Estimated by a model fitted to DFT

At the estimated r2SCAN+rVV10 level, the CuInSe₂(101) [I4̄2d]/CuGaSe₂(101) [I4̄2d] interface shows a work of separation of 0.79 J m-2.

At the estimated r2SCAN+rVV10 level, Cmcm LaRh(111) on Fm-3m LaS(100) shows a work of separation of 1.26 J m-2.

According to estimated r2SCAN+rVV10, the NbN(101̄0) [P6̄m2]/PdCu₃(110) [Pm3̄m] interface has a work of separation of 2.1 J m-2.

At the estimated r2SCAN+rVV10 level, the YbPd(110) [Pm3̄m]/KMgF₃(110) [Pm3̄m] interface (remark: this method failed a lab check: work of separation) shows a work of separation of 0.91 J m-2.

At the estimated r2SCAN+rVV10 level, the W(110) [Im3̄m]/ScB₂(0001) [P6/mmm] interface shows a work of separation of 6.39 J m-2.

At the estimated r2SCAN+rVV10 level, the NiAl(110) [Pm3̄m]/TiGa₃(101) [I4/mmm] interface shows a work of separation of 2.93 J m-2.

At the estimated r2SCAN+rVV10 level, the LaS(100) [Fm3̄m]/PdAs₂(110) [Pa3̄] interface shows a work of separation of 1.66 J m-2.

According to estimated r2SCAN+rVV10, Fm-3m MgS(100) on P-3m1 Tm2O2S(01-11) has a work of separation of 1 J m-2.